Machine-learning estimates, not calculations

* A-type La2O3, Hf on La's site next to Na on La's site: ML-predicted HSE06 (remark: shallow levels aren't counted) (-2/-3) level measured from the valence band maximum 5.07 eV
* hexagonal GaN, Mg_Ga-H_i complex: surrogate HSE06 binding energy for E_F pinned at the valence band's top 0.98 eV
* germanium, first-neighbour pair formed by Bi on the Ge sublattice and the Ni-on-Ge substitution: estimated HSE06 complex binding energy, Bi_Ge(+1) + Ni_Ge(-2) → Bi_Ge–Ni_Ge(-1) 0.8 eV
* SiC, Zr interstitial in the +1 charge state, 4H: ML-estimated r2SCAN long-range migration barrier 2.31 eV
* α-Al2O3 (R-3c), Cu_i interstitial beside substitutional aluminum on the oxygen sublattice: ML-HSE06 binding energy associated with Al_O(+1) + Cu_i(+1) → Al_O–Cu_i(+2) 1 eV
* ZnS (F-43m), Ti in interstitial configuration in the +4 charge state, zinc-blende: ML-predicted r2SCAN migration barrier 1.83 eV
* alpha-SnO, substitutional barium on the tin sublattice paired with tungsten in place of one tin atom: estimated HSE06 pair binding energy at total charge 0 0.14 eV
* cuprite (Cu2O), Co_i-Ni_i complex: ML-predicted HSE06 binding energy evaluated at the conduction band's bottom 0.34 eV
* monoclinic HfO2, Y on Hf's site next to interstitial O: ML-estimated HSE06 (remark: shallow levels aren't counted) location of ε(+1/0) above the valence band edge 1.2 eV
* wurtzite BeO, P replacing a Be atom beside N replacing an O atom: estimated HSE06 (remark: shallow levels aren't counted) ε(-2/-4) − E_V 8.89 eV
* α-quartz GeO2 (P3121), Cu_Ge-Cr_i pair: surrogate HSE06 binding energy of the 0 complex 4.19 eV
* zinc-blende BN, Mo on B's site next to interstitial Mn: surrogate HSE06 energy lowering upon pairing, Mo_B(-1) + Mn_i(-1) → Mo_B–Mn_i(-2) 2.06 eV
* fluorite CeO2, Si at a site normally held by O directly beside Be occupying one Ce site: surrogate HSE06 (remark: shallow levels aren't counted) transition level above valence band (+4/+2) 1.88 eV
* monoclinic ZrO2 (P21/c), N on O's site next to P on O's site: surrogate HSE06 (remark: shallow levels aren't counted) E(+4/+2) − E_VBM 2.47 eV
* ZnSe, +1 state of interstitial Pd atoms, zinc-blende: ML-r2SCAN activation energy for migration 0.23 eV
* bixbyite In2O3, C on O's site next to P on In's site: ML-predicted HSE06 binding energy of the complex formed via C_O(+2) + P_In(+2) → C_O–P_In(+4) 1.61 eV
* HfZrO4 (Pc), B at a Zr site paired with Ti replacing a Hf atom, an ordered alloy: estimated HSE06 (remark: shallow levels aren't counted) -2/-3 ionization level above the VBM 5.09 eV
* hafnon (HfSiO4), nearest-neighbor pair of an In_Si substitution and substitutional Ga on the Si sublattice: ML-estimated HSE06 (remark: shallow levels aren't counted) (+2/+1) level measured from the valence band maximum 0.06 eV
* orthorhombic Si2N2O, one Na atom in an interstitial position with the Re-on-Si substitution as its nearest neighbour: ML-predicted HSE06 (remark: shallow levels aren't counted) (+2/+1) level measured from the valence band maximum 2.12 eV
* Sc2O3 (Ia-3), vanadium hopping between interstitial positions, bixbyite, charge state 0: ML-DFT-HSE06 migration barrier 1.82 eV
* crystalline InGaZnO4, with Ga and Zn ordered in rows, Al_Ga-Li_Ga complex: surrogate HSE06 reaction energy gain for Al_Ga(0) + Li_Ga(-2) → Al_Ga–Li_Ga(-2) 0.04 eV
* diamond (C), substitutional sulfur dopant adjacent to a substitutional vanadium dopant: estimated HSE binding energy of the complex (S<sub>C</sub> (q = 0) + vanadium<sub>C</sub> (q = -1) -> (S<sub>C</sub>–vanadium<sub>C</sub>) (q = -1), positive if bound) 1.9 eV
* ZrSiO4 (I41/amd), vacancy-mediated C diffusion, zircon-type, on O's site, paired with a vacancy of O, charge +2: estimated r2SCAN activation energy for migration 2.35 eV
* zinc-blende CdTe, nearest-neighbor pair of a Mg_Cd substitution and a F atom occupying a Te site: surrogate HSE06 pair binding energy for a Fermi level at the valence band's top 0.34 eV